At the ML-r²SCAN+rVV10 level, amorphous Zn51Zr49 oxide (remark: a learned potential made the glass) shows a dens. of 5.5 g/cc.

At the ML-r²SCAN+rVV10 level, a-B0.39La0.25Si0.2Y0.16O1.6 (remark: a learned potential made the glass) shows a dens. of 4.1 g/cc.

At the ML-r²SCAN+rVV10 level, amorphous In47Zn18Ga17Sn18 oxide (remark: a learned potential made the glass) shows a dens. of 6.4 g/cc.

According to ML-r²SCAN+rVV10, a-S45Si18Te37 (remark: a learned potential made the glass) has a dens. of 3.5 g/cc.